Estimates from a network trained on simulations for possibly hypothetical materials

We ran ML-r2SCAN with HSE06's shift on a-La2O3-Nb2O5 (molar ratio 66:34) (remark: a learned potential made the glass; this method failed a lab check) and found that its estimated Tauc gap is 4.7 eV.
When amorphous Mg79Pb21 oxide is calculated with ML-r2SCAN with HSE06's shift (remark: a learned potential made the glass; this method failed a lab check), the estimated Tauc gap is 3.2 eV.
We ran ML-r2SCAN with HSE06's shift on a-S74As18Ge8 (remark: a learned potential made the glass; this method failed a lab check) and found that its estimated Tauc gap is 2.3 eV.
When a-In0.71B0.29O1.35N0.1 is calculated with ML-r2SCAN with HSE06's shift (remark: a learned potential made the glass; this method failed a lab check), the estimated Tauc gap is 2.6 eV.
When amorphous As55Ga45 oxide is calculated with ML-r2SCAN with HSE06's shift (remark: a learned potential made the glass; this method failed a lab check), the estimated Tauc gap is 4.1 eV.
When a-Ta2O5-ZnO-TiO2 (molar ratio 28.2:48.7:23.1) is calculated with ML-r2SCAN with HSE06's shift (remark: a learned potential made the glass; this method failed a lab check), the estimated Tauc gap is 4.4 eV.
When amorphous Sc2O3-doped Al2O3 (14 mol% Sc2O3) is calculated with ML-r2SCAN with HSE06's shift (remark: a learned potential made the glass; this method failed a lab check), the estimated Tauc gap is 6.0 eV.
We ran ML-r2SCAN with HSE06's shift on a-Se79Ge18Sb3 (remark: a learned potential made the glass; this method failed a lab check) and found that its estimated Tauc gap is 1.7 eV.
When amorphous Zn40Co37Hf13B10 oxide is calculated with ML-r2SCAN with HSE06's shift (remark: a learned potential made the glass; this method failed a lab check), the estimated Tauc gap is 3.8 eV.
When a-Al0.62Si0.38O0.85N0.56 is calculated with ML-r2SCAN with HSE06's shift (remark: a learned potential made the glass; this method failed a lab check), the estimated Tauc gap is 5.0 eV.
We ran ML-r2SCAN with HSE06's shift on a-Se56Te23Ge21 (remark: a learned potential made the glass; this method failed a lab check) and found that its estimated Tauc gap is 1.3 eV.
When a-Si0.81Al0.19O0.84N0.71 is calculated with ML-r2SCAN with HSE06's shift (remark: a learned potential made the glass; this method failed a lab check), the estimated Tauc gap is 5.3 eV.
We ran ML-r2SCAN with HSE06's shift on amorphous Ti86Bi10Si4 oxide (remark: a learned potential made the glass; this method failed a lab check) and found that its estimated Tauc gap is 3.9 eV.
When a-Al2O3-TiO2-TeO2 (molar ratio 24.2:46:29.8) is calculated with ML-r2SCAN with HSE06's shift (remark: a learned potential made the glass; this method failed a lab check), the estimated Tauc gap is 3.9 eV.
When amorphous As34W26Se40 is calculated with ML-r2SCAN with HSE06's shift (remark: a learned potential made the glass; this method failed a lab check), the estimated Tauc gap is 1.7 eV.
When amorphous SiO2-doped TeO2 (17 mol% SiO2) is calculated with ML-r2SCAN with HSE06's shift (remark: a learned potential made the glass; this method failed a lab check), the estimated Tauc gap is 3.6 eV.